Estimated by a model fitted to DFT

Cu on Hf's site next to interstitial O in monoclinic HfO2 (P21/c) was studied in surrogate hybrid DFT (HSE06), where its E<sub>b</sub> (Cu<sub>Hf</sub><sup>2-</sup> + O<sub>i</sub><sup>0</sup> ⇌ (Cu<sub>Hf</sub>–O<sub>i</sub>)<sup>2-</sup>, energy released on pairing) equals 0.88 eV. A vacancy on the gallium sublattice next to strontium on the indium site in ZnGaInO<sub>4</sub> (#10) (an ordered alloy) was studied in ML-predicted hybrid DFT (HSE06), where its E<sub>b</sub> (Sr<sub>In</sub><sup>-</sup> + V<sub>Ga</sub><sup>2-</sup> ⇌ (Sr<sub>In</sub>–V<sub>Ga</sub>)<sup>3-</sup>, energy released on pairing) equals -0.27 eV. Li on Zr's site next to Ni on Zr's site in monoclinic ZrO2 (P21/c) was studied in ML-hybrid DFT (HSE06), where its E<sub>b</sub> (E<sub>F</sub> at the CBM, energy released on pairing) equals -0.88 eV. Within ML-estimated hybrid DFT (HSE06), tellurium on the arsenic site next to beryllium on the gallium site in zinc-blende GaAs is found to have an E<sub>b</sub> (neutral defects, energy released on pairing) of 1.83 eV.